1. cubic Th₆Cd₂GeIr₂Os (211) [#225]: ML-r²SCAN E_vac − E_F 3.14 eV
2. tetragonal GaLiS₂ [#122]: ML-r2SCAN, without spin-orbit coupling, over all directions effective mass of electrons 0.44 m_e
3. tetragonal In₄Ca₉N [#87], neutral calcium monovacancy, Ca-rich regime: ML-r²SCAN defect formation enthalpy ΔH_f 1.64 eV
4. orthorhombic GaFeSc [#38], neutral iron monovacancy, Fe-rich regime: ML-r²SCAN defect formation enthalpy ΔH_f 1.50 eV
5. non-crystalline Ta₂O₅-HfO₂-Li₂O (molar ratio 53.7:37.4:8.9): ML-r²SCAN (remark: a learned potential made the glass) static dielectric constant 18.1
6. orthorhombic Nb₃GaN₆ [#38], niobium-on-gallium antisite defect: ML-r2SCAN with HSE06 band edges (remark: further charges may be stable) (-1/0) acceptor level above the valence band 1.96 eV
7. rhombohedral Bi₂Te₃ [#166]: ML-r²SCAN static dielectric constant κ 77
8. monoclinic ZnSiAsP [#9], antimony substituting for silicon: ML-r2SCAN with HSE06 band edges (remark: further charges may be stable) (-1/0) acceptor level above the valence band 1.72 eV
9. amorphous Sb37S63: an ML model of a learned potential mass density ρ_m 3.96 g/cm^3
10. TeO3 [R-3c], Ni on Te's site: ML-r2SCAN with HSE06 band edges (remark: further charges may be stable) (0/+1) donor level above the valence band 1.11 eV
11. monoclinic W₂ZnO₆ [#14]: ML-r²SCAN predicted electronic band gap 0.22 eV
12. interface between Sb(0001) and LaGaO₃(010): ML-r2SCAN+rVV10 with HSE06 band edges electron barrier height 2.36 eV
13. tetragonal BeZn₂GeP₂Mg₂ [#115]: ML-r2SCAN, quasi-harmonic to first order direction-averaged linear expansion coefficient α_L(300 K) computed with the r2SCAN functional 14.8 ppm/°C
14. non-crystalline S₈₀Sb₁₀Si₆Ge₄: ML-r2SCAN+D3 (remark: a learned potential made the glass) predicted band gap E_g excluding band-tail states 2.02 eV
15. amorphous Fe93B7 oxide: ML-r2SCAN+rVV10 (remark: a learned potential made the glass) formation energy -2.04 eV atom⁻¹
16. WSc/amorphous Al₂O₃ gate stack: ML-r²SCAN (remark: a learned potential made the glass) work of separation with slabs frozen at the interface geometry 3.80 J/m2
17. monoclinic VNbO₅ [#4]: ML-r2SCAN+rVV10 κ_L (avg., isotopically pure, 300 K, r2SCAN-BTE) 2.96 W/(m K)
18. rhombohedral Sn₃Tl₂Br₈ (0001) [#166]: ML-r2SCAN+rVV10 γ_surf 0.13 J/m2
19. orthorhombic Zn₆Ni₆Ce [#71]: ML-r²SCAN bulk modulus B 138 GPa
20. In₀.₂₅Al₀.₁₈₇₅Ga₀.₅₆₂₅N/In₀.₃₇₅Al₀.₁₈₇₅Ga₀.₄₃₇₅N on AlN(0001): ML-HSE06 + SOC (remark: this method failed a lab check) hole barrier from In₀.₂₅Al₀.₁₈₇₅Ga₀.₅₆₂₅N into In₀.₃₇₅Al₀.₁₈₇₅Ga₀.₄₃₇₅N -0.13 eV
21. InP(110) (F4̄3m) covered by NaBr(110) (Fm3̄m): ML-r2SCAN+rVV10 (remark: this method failed a lab check) W_sep 0.66 J/m2
22. orthorhombic Sc₂LuMgN₄ [#51]: ML-r²SCAN shear modulus 125 GPa
23. rhombohedral Nb₃TaLi₄O₁₂ [#146], zirconium substituting for niobium: an ML model of the study of a defect (r2SCAN, against HSE06's band edges) (remark: further charges may be stable) mid-gap defect formation energy in the most favourable chemical-potential limit 0.03 eV
24. rhombohedral Sr₂TlKBr₆ [#146]: ML-r2SCAN+rVV10 hole effective mass m_p* 5.7 m_e